Surrogate-model predictions for known or invented materials:

hexagonal InN(11-20)/cubic SrO(100) interface | ML-r2SCAN+rVV10 with HSE06 band edges | valence offset (film less substrate) 1.29 eV
Zn2CaF6 (space group P-31m, no. 162) | ML-r²SCAN | mean electron mass 0.54 electron masses
Cs3Fr3Sb2Se4S4 (space group I-43m, no. 217) | ML-r2SCAN+rVV10 | hole mass 5.1 m_e
Ba2GeO4 (dibarium germanate) (space group Fddd, no. 70) | ML-r2SCAN+rVV10 | predicted band gap 4.22 eV
amorphous Si79H13C8 (2.200 g/cm3) | ML-r²SCAN (remark: a learned potential made the glass) | static dielectric constant 15.6
PdCs6H2 (space group P-3m1, no. 164), (0001) facet | ML-r²SCAN | surface energy 0.06 J/m²
Li4SnGa2 (space group R3m) | ML-r2SCAN, quasi-harmonic to first order | mean linear thermal expansion at 300 K by r2SCAN 28.0 10⁻⁶/K
Mg2Zr3O8 (space group P63mc) | ML-r2SCAN+U | shear modulus 58 GPa
LaY6P5Pt (space group I-4m2, no. 119) | ML-r²SCAN | predicted band gap 0.00 eV
Pd2Cu3ZnF16 (space group P21/c, no. 14) | ML-HSE06 | predicted band gap 3.17 eV
Pt2Nb2Ho3N3 (space group P6/mmm, no. 191), (11-21) facet | ML-r²SCAN | work function 3.31 eV
Ta4CN3 (space group Fdd2, no. 43) | ML-r²SCAN | energy of formation -1.10 eV per atom
NaLi3Si2PbO8 (space group P-1) | ML-r²SCAN | bulk modulus 79 GPa
In2SiSeS2 (space group P-1, no. 2) | ML-r2SCAN+rVV10 | energy of formation -0.56 eV per atom
half-Heusler TmNiSb(110)/rhombohedral LaAlO3(10-14) stack | ML-r2SCAN+rVV10 (remark: this method failed a lab check) | work of separation 1.54 J/m²
ReLi5O6 (space group C2/m, no. 12), tungsten at the rhenium position, at the allowed chemical potentials that minimize its formation energy | ML-r2SCAN with HSE06 band edges (remark: further charges may be stable) | formation energy with Fermi level in mid gap 0.43 eV
Cu7In8 (space group R3m, no. 160) | ML-r2SCAN+rVV10 | bulk modulus 84 GPa
Mn in Ni at 650 K | ML-r²SCAN | free energy of segregation to grain boundaries -0.21 eV
Au4CsTe2S (space group P4/mmm, no. 123), (102) facet | ML-PBEsol | work function 4.49 eV
V2Sc2N3 (space group C2/m, no. 12) | ML-r²SCAN | bulk modulus 198 GPa
Zn3CoLa4 (space group P4/mmm, no. 123) | ML-r²SCAN | plasma frequency 3.37 eV
F-43m ZrCoBi(110) on Fddd RuGa2(111), fit 3 | ML-r2SCAN+rVV10 (remark: this method failed a lab check) | work of separation 2.75 J/m²
amorphous 32.9La2O3-57.1ZrO2-10Bi2O3 (mol%) | ML-r2SCAN+rVV10 (remark: a learned potential made the glass) | Young's modulus 90 GPa
LiClF4 (space group I-4, no. 82) | ML-r²SCAN | mean electron mass 3.0 electron masses
orthorhombic CaAg(001)/cubic Ca3BiN(110) stack | ML-r2SCAN+rVV10 (remark: this method failed a lab check) | work of separation 1.02 J/m²
Al3Au2Ba (space group C2/m, no. 12), (11-3) facet | ML-r²SCAN | adsorption energy of H by r2SCAN -0.40 eV
Ag3Al4Sc3Ca3Se6S9 (space group Cmcm, no. 63) | ML-r²SCAN | mean electron mass 1.67 electron masses
TcZn5Al4Zr3 (space group Imm2, no. 44) | ML-r²SCAN | plasma frequency 2.76 eV
amorphous Al0.51Si0.31Y0.18O0.88N0.517 | ML-r²SCAN (remark: a learned potential made the glass) | predicted gap with tail states 3.33 eV
NiGa3NbMgO10 (space group P-1, no. 2) | ML-r²SCAN | energy of formation -2.13 eV per atom
FeLu on amorphous Al2O3 | ML-r²SCAN (remark: a learned potential made the glass; this method failed a lab check) | effective work function 3.40 eV
Bi3AlTa12O36 (space group Cm), (40-1) surface | ML-r²SCAN | surface energy 0.99 J/m²